Formula, Symmetry, Method, Remark, Result
LaIn5Pt8, I4mm, ML-r2SCAN, -, estimated bandgap 0.0 eV
ZrH2(101)/Bi2Se3(0001), -, ML-r²SCAN+rVV10 with HSE06 band edges, this method failed a lab check, n-type Schottky barrier -0.9 eV